Surrogate-model predictions

film of Ti (0001) on ZrRu (100) | ML-predicted r2SCAN+rVV10 | work of separation: 5.53 J/m²
film of Ir2P (100) on Ba3Nb2O8 (01-12) | ML-predicted r2SCAN+rVV10 (remark: this method failed a lab check: work of separation) | work of separation: 0.96 J/m²
Fm-3m Au(100) on Pnma Sr2Sn(100) | ML-predicted r2SCAN+rVV10 (remark: this method failed a lab check: work of separation) | work of separation: 1.95 J/m²
film of Mo3Te4 (10-11) on NiSi (001) | ML-predicted r2SCAN+rVV10 | work of separation: 1.35 J/m²
film of NdSF (001) on RbBr (100) | ML-predicted r2SCAN+rVV10 | work of separation: 0.22 J/m²
P63/mmc Ti3Al(0001) on P-3m1 MgBr2(0001) | ML-predicted r2SCAN+rVV10 (remark: this method failed a lab check: work of separation) | work of separation: 0.31 J/m²
film of TiSe (10-10) on CuBSe2 (101) | ML-predicted r2SCAN+rVV10 (remark: this method failed a lab check: work of separation) | work of separation: 0.51 J/m²
film of TaSe3 (001) on NaTlO2 (10-14) | ML-predicted r2SCAN+rVV10 (remark: this method failed a lab check: work of separation) | work of separation: 0.35 J/m²
Ir (111)/Ti-terminated Ti5Si3 (0001) interface | ML-predicted r2SCAN+rVV10 (remark: this method has passed no lab check, and failed one on pairs that react) | work of separation: 4.99 J/m²
film of Au (110) on CsAu (100) | ML-predicted r2SCAN+rVV10 (remark: this method failed a lab check: work of separation) | work of separation: 1.46 J/m²
film of Zr3AlN (010) on Sn (101) | ML-predicted r2SCAN+rVV10 | work of separation: 3.2 J/m²
film of MoB (001) on TaB (001) | ML-predicted r2SCAN+rVV10 | work of separation: 4.94 J/m²
film of TmAu (111) on cubic GeTe (100) | ML-predicted r2SCAN+rVV10 (remark: this method failed a lab check: work of separation) | work of separation: 2.02 J/m²
Ce (001)/Ga-terminated Ti2GaC (0001) interface | ML-predicted r2SCAN+rVV10 (remark: this method has passed no lab check, and failed one on pairs that react) | work of separation: 2.85 J/m²
Pm-3m MgAg(110) on Pnnm Ti2Se(100) | ML-predicted r2SCAN+rVV10 | work of separation: 2.13 J/m²
P21/c SrBiO3(010) on Fd-3m ZnAl2O4(110) | ML-predicted r2SCAN+rVV10 | work of separation: 2.6 J/m²
film of GeS (001) on Sr2SnS4 (100) | ML-predicted r2SCAN+rVV10 | work of separation: 0.55 J/m²
film of Ta3AlC2 (0001) on Ni3Si (111) | ML-predicted r2SCAN+rVV10 | work of separation: 5.19 J/m²
film of CoGe (001) on HfW2 (100) | ML-predicted r2SCAN+rVV10 | work of separation: 5 J/m²
film of ZrSiO4 (110) on LaSF (001) | ML-predicted r2SCAN+rVV10 | work of separation: 0.47 J/m²
Fm-3m Al(110) on Pm-3m SrTl(111) | ML-predicted r2SCAN+rVV10 | work of separation: 1.37 J/m²
film of BiF3 (100) on hexagonal CdSe (0001)A | ML-predicted r2SCAN+rVV10 | work of separation: 0.58 J/m²
film of ZnAl2O4 (100) on Sb2Se3 (100) | ML-predicted r2SCAN+rVV10 | work of separation: 0.62 J/m²
film of CoSn (0001) on HfPdSn (110) | ML-predicted r2SCAN+rVV10 (remark: this method failed a lab check: work of separation) | work of separation: 3.39 J/m²
film of LaTe (100) on Rh2P (111) | ML-predicted r2SCAN+rVV10 | work of separation: 2.1 J/m²
film of BaPd (010) on ThRh3 (110) | ML-predicted r2SCAN+rVV10 | work of separation: 2.13 J/m²
P63/mmc AuSn(10-11) on Ccce AuSn4(110) | ML-predicted r2SCAN+rVV10 | work of separation: 1.21 J/m²
film of Al (110) on IrGe4 (0001) | ML-predicted r2SCAN+rVV10 | work of separation: 2.14 J/m²
P-3m1 Ni2In3(10-10) on Pnma ZrGe(010) | ML-predicted r2SCAN+rVV10 | work of separation: 2.45 J/m²
film of LaS (100) on FeNi3 (111) | ML-predicted r2SCAN+rVV10 | work of separation: 2.19 J/m²
Cu3Au(111) on LiYF4(101) (scheelite structure) | ML-predicted r2SCAN+rVV10 (remark: this method failed a lab check: a work of adhesion's change between two substrates) | work of separation: 0.45 J/m²
film of hexagonal NbN (10-10) on Ir2Si (001) | ML-predicted r2SCAN+rVV10 | work of separation: 2.34 J/m²